SrMg3GaS4 (P3221) by ML-r2SCAN shifted to the HSE06 gap -> RI at 589 nm (polarization ⊥ c) 2.4
RhYbSr₃O₆ (R3̄c) by ML-r2SCAN shifted to the HSE06 gap -> RI at 589 nm (polarization ⊥ c) 2.0
Sc₃SBr₄Cl₃ (P3m1) by ML-r2SCAN+rVV10 shifted to the HSE06 gap -> RI at 589 nm (polarization ⊥ c) 2.2
CrLiK₂Br₆ (P3̄m1) by ML-r2SCAN+U+rVV10 shifted to the HSE06 gap -> RI at 589 nm (polarization ⊥ c) 1.9
MoInBiO₆ (P3̄1c) by ML-r2SCAN shifted to the HSE06 gap -> RI at 589 nm (polarization ⊥ c) 2.8
Sr3(PO4)2 (R-3m) by ML-r2SCAN shifted to the HSE06 gap -> RI at 589 nm (polarization ⊥ c) 1.7
Ti₂PtMgLi₂O₈ (P4₃2₁2) by ML-r2SCAN shifted to the HSE06 gap -> RI at 589 nm (polarization ⊥ c) 2.2
SnMg₂Br₆ (P3̄1m) by ML-r2SCAN+rVV10 shifted to the HSE06 gap -> RI at 589 nm (polarization ⊥ c) 2.1
NpNiLaO₆ (P3̄1c) by ML-r2SCAN shifted to the HSE06 gap -> RI at 589 nm (polarization ⊥ c) 2.3
BiSr₂SbO₆ (R3̄) by ML-r2SCAN shifted to the HSE06 gap with spin–orbit coupling -> RI at 589 nm (polarization ⊥ c) 2.2
PbHfMn₂O₆ (R3) by ML-r2SCAN+U shifted to the HSE06 gap -> RI at 589 nm (polarization ⊥ c) 2.4
FeTl₃Br₅ (I4/mcm) by ML-r2SCAN+U+rVV10 shifted to the HSE06 gap -> RI at 589 nm (polarization ⊥ c) 2.3
Cs₂ZrAs₂O₈ (P3̄) by ML-r2SCAN shifted to the HSE06 gap -> RI at 589 nm (polarization ⊥ c) 1.7
WNBr₃ (P3₁21) by ML-r2SCAN+rVV10 shifted to the HSE06 gap -> RI at 589 nm (polarization ⊥ c) 2.9
K₂SnN₆H₁₂ (R3̄) by ML-r2SCAN shifted to the HSE06 gap -> RI at 589 nm (polarization ⊥ c) 1.7
Bi₂SrBa₃O₉ (P3̄m1) by ML-r2SCAN shifted to the HSE06 gap -> RI at 589 nm (polarization ⊥ c) 2.3
GaSrAtO₆ (P312) by ML-r2SCAN shifted to the HSE06 gap -> RI at 589 nm (polarization ⊥ c) 2.0
K4VCl6 (P4/mnc) by ML-r2SCAN+U+rVV10 shifted to the HSE06 gap -> RI at 589 nm (polarization ⊥ c) 1.6
AgTh₂P₃O₁₂ (R3̄c) by ML-r2SCAN shifted to the HSE06 gap -> RI at 589 nm (polarization ⊥ c) 1.7
KTlSr2Br6 (R3) by ML-r2SCAN+rVV10 shifted to the HSE06 gap -> RI at 589 nm (polarization ⊥ c) 1.8
BiCdTe₂AsSeS (R3̄m) by ML-r2SCAN+rVV10 shifted to the HSE06 gap -> RI at 589 nm (polarization ⊥ c) 6.1
Ni₆La₄B₃Sb₃O₂₄ (R3) by ML-r2SCAN+U shifted to the HSE06 gap -> RI at 589 nm (polarization ⊥ c) 2.0
OsLi₆O₆ (R3̄) by ML-r2SCAN shifted to the HSE06 gap -> RI at 589 nm (polarization ⊥ c) 1.8
Nb₉Sc₃Mg₂Si₂O₂₄ (P6₃mc) by ML-r2SCAN shifted to the HSE06 gap -> RI at 589 nm (polarization ⊥ c) 2.8
GaCuBr₄ (P4̄2c) by ML-r2SCAN+rVV10 shifted to the HSE06 gap -> RI at 589 nm (polarization ⊥ c) 2.0
In₂NaKS₄ (R3̄m) by ML-r2SCAN shifted to the HSE06 gap -> RI at 589 nm (polarization ⊥ c) 2.5
Li₂S₃O₁₂ (R3̄) by ML-r2SCAN shifted to the HSE06 gap -> RI at 589 nm (polarization ⊥ c) 1.6
Sn2Al2Te5 (P-3m1) by ML-r2SCAN+rVV10 shifted to the HSE06 gap -> RI at 589 nm (polarization ⊥ c) 4.3
FeK₄SbCl₁₂ (P4/mmm) by ML-r2SCAN+U+rVV10 shifted to the HSE06 gap -> RI at 589 nm (polarization ⊥ c) 2.0
NpNaBr₆ (R3̄) by ML-r2SCAN+rVV10 shifted to the HSE06 gap -> RI at 589 nm (polarization ⊥ c) 2.3
Lu₄O₂NH₅ (P4̄2m) by ML-r2SCAN shifted to the HSE06 gap -> RI at 589 nm (polarization ⊥ c) 2.3
Fr2Cs7Ga6Bi3Sb4 (P3m1) by ML-r2SCAN+rVV10 shifted to the HSE06 gap -> RI at 589 nm (polarization ⊥ c) 3.9